Neural-network predictions for possibly hypothetical materials

Q: What does ML-r²SCAN+U give for the (001) surface of Ra₂MnNbO₆ (I4/mmm) (from the bulk band edges)?
A: The ionisation energy is 3.3 eV.

Task: estimate the ML-HSE06 result for the (102) surface of Cd₃BeS₄ (I4̄2m) (from the bulk band edges).
Answer: ionisation energy 6.7 eV